rhombohedral VNbF$_{6}$ [R$\bar{3}$m, rhombohedral]; ML-r2SCAN; electron mass parallel to the c-axis 5.6 m₀